Properties predicted by machine learning for known or invented materials

Formula & Functional & Interfacial energy σ [J m-2] \\
\hline
4H-SiC(000-1) covered by Ru2B3 & ML-DFT (r2SCAN) & 1.2 \\
NbSi2 on CdSe(10-10) & ML-DFT (r2SCAN) & 1.5 \\
Si(100) covered by Pd3Sn & ML-DFT (r2SCAN) & 0.0 \\
SiGe(110) covered by ZrNi2Si2 & ML-DFT (r2SCAN) & 1.3 \\
c-BN(110) covered by Lu3Si5 & ML-DFT (r2SCAN) & 2.8 \\
Nb3Os on AlAs(001) & ML-DFT (r2SCAN) & 1.0 \\
3C-SiC(100) covered by Pd3P & ML-DFT (r2SCAN) & 1.0 \\
VSi2 on β-Ga2O3(010) & ML-DFT (r2SCAN) & 1.7 \\
InGaP2(110) covered by V2H & ML-DFT (r2SCAN) & 0.5 \\
4H-SiC(0001) covered by GdB6 & ML-DFT (r2SCAN) & 2.3 \\
ZrNi2Ga on Ga2AsP(001) & ML-DFT (r2SCAN) & 0.4 \\
GdSi on AlGaN2(0001) & ML-DFT (r2SCAN) & 0.6 \\
Si(111) covered by Rh2Ge, with segregated Er & ML-DFT (r2SCAN) & -1.1 \\
InGaAs2(110) covered by NbRh & ML-DFT (r2SCAN) & 0.5 \\
H-terminated diamond(110) covered by Zr2Rh & ML-DFT (r2SCAN) & 0.8 \\
ZnO(0001) covered by LaIr2 & ML-DFT (r2SCAN) & -2.6 \\
AlGaN2(000-1) covered by VPd3 & ML-DFT (r2SCAN) & 1.6 \\
AlGaN2(0001) covered by TaTe2 & ML-DFT (r2SCAN) & 1.3 \\
ScPd3 on AlAs(001) & ML-DFT (r2SCAN) & 0.5 \\
ZnO(10-10) covered by Co2Si & ML-DFT (r2SCAN) & 1.7 \\
GaAs(100) covered by Ti3AlC2 & ML-DFT (r2SCAN) & -0.8 \\
c-BN(110) covered by Ni3B & ML-DFT (r2SCAN) & 4.0 \\
ErS on 6H-SiC(0001) & ML-DFT (r2SCAN) & 1.6 \\
In2AsP(110) covered by Li & ML-DFT (r2SCAN) & -3.3 \\